ML-r2SCAN+rVV10 gives Ca3Sb2O (space group Cmcm) a longitudinal wave speed c_L of 4.6 km s⁻¹.
ML-DFT-r2SCAN predicts that Rh2GaAlSe6 (space group C2/c) has a longitudinal wave speed c_L of 4.3 km s⁻¹.
ML-DFT-r2SCAN predicts that La3Mg2Zr14Al15Ag21 (space group Cmce) has a longitudinal wave speed c_L of 4.9 km s⁻¹.
ML-r2SCAN+rVV10 predicts that YSc2TiBi5 (space group P6_3/mcm) has a longitudinal wave speed c_L of 3.5 km s⁻¹.